Estimates for ideal, clean interfaces

crystal; functional; remark; result
CaWO₄(112) on a KLaO₂(0001) substrate; estimated r2SCAN+rVV10; -; work of separation per unit area 0.32 J/m^2
Mg(0001) on CoSi2(110) (fluorite structure); estimated r2SCAN+rVV10; this method has passed no lab check, and failed one on pairs that react; interface separation energy 2.19 J/m^2